{"formula": "Re3Co deposited on a-HfO2", "xc": "ML-DFT-r2SCAN", "remark": "a learned potential made the glass; this method failed a lab check", "effective work function [eV]": 4.2}